| Compound | Functional | Remark | Modulus of elasticity [GPa] |
|---|---|---|---|
| glassy Fe-B-Co (30 at.% B and 20 at.% Co, balance Fe) | ML-r2SCAN | a learned potential made the glass; the modulus is about 15% above a fully relaxed glass's | 203 |